# Predictions of a model fitted to DFT for known or invented materials (not simulated directly)

Compound	Space group	Case	Theory	Surface energy [J/m²]
Sc4SrO6	Cmcm	(001)-oriented surface	ML-r2SCAN	1.1
Cu2Co2MgY	Imm2	(110)-oriented surface	ML-r2SCAN	1.6
Ir5Ni5Sr6Rb4O30	R-3m	(01-12)-oriented surface	ML-r2SCAN	0.8
Nb2Pt9Zn	P4/mmm	(001) surface	ML-r2SCAN	1.8
Co5Zr2S8	I4/mmm	(107) surface	ML-r2SCAN+rVV10	0.9
Ti3Pt2Ga4	C2/m	(100) surface	ML-r2SCAN	1.5
BeGa2SnAs4	I-42m	(101) surface	ML-r2SCAN+rVV10	1.0
AlCu3Hf2	P63/mmc	(20-21)-oriented surface	ML-r2SCAN	2.0
CuYGe2O4	P-6m2	(11-20)-oriented surface	ML-r2SCAN+rVV10	0.6
Cu4ThSb2As10	C2/m	(101)-oriented surface	ML-r2SCAN	0.6
NiBi2SrSe5	P21/c	(102)-oriented surface	ML-r2SCAN+rVV10	0.5
Pt5NiFe2	Pbam	(031)-oriented surface	ML-r2SCAN	1.9
PdH2Cu	Cmmm	(001)-oriented surface	ML-r2SCAN	0.9
Ru4SeS7	R3	(10-17)-oriented surface	ML-r2SCAN+rVV10	1.6
MoLaN3	Pna21	(121)-oriented surface	ML-r2SCAN	1.3
MgScGaS4	Imma	(001) surface	ML-r2SCAN+D4	0.6
Cu2SrSiTe4	P63/mcm	(21-31)-oriented surface	ML-r2SCAN+rVV10	0.4
Cd2VLa2Sr2PO12	P-1	(010)-oriented surface	ML-PBEsol	0.8
GaFeBi2Te6	P1	(100)-oriented surface	ML-r2SCAN+U	0.2
Sn2InCdRb	P4mm	(111)-oriented surface	ML-r2SCAN	0.4
AuGa4Sr2	I4/mmm	(310)-oriented surface	ML-r2SCAN	0.7
Sc2Au9Sr	I41/amd	(101)-oriented surface	ML-r2SCAN	1.0
In4As3P	I-42m	(102)-oriented surface	ML-r2SCAN	0.6
ErAsTe	C2221	(001)-oriented surface	ML-r2SCAN	0.6
Ra3La4O9	R3	(11-20) surface	ML-r2SCAN	0.8
Zr5Sc3	Cmmm	(061)-oriented surface	ML-r2SCAN+rVV10	1.7
Sc17B36Sn	R-3m	(0001)-oriented surface	ML-r2SCAN	2.7
V2SiC	P63/mmc	(10-11)-oriented surface	ML-r2SCAN	2.3
YAuIn	Pnma	(102) surface	ML-r2SCAN	1.2
BaSrCrF7	Cc	(101) surface	ML-r2SCAN+U	0.5
Ba2Sb2O5	P21/c	(010)-oriented surface	ML-r2SCAN	0.4
AuFe3	Pm-3n	(111)-oriented surface	ML-r2SCAN	1.9